Machine-learning estimates, not calculations

elemental silicon (Si), (Na(i)–H(i)) defect complex by ML-predicted HSE06 (remark: shallow levels aren't counted) => transition level (2+/0) below Ec 1 eV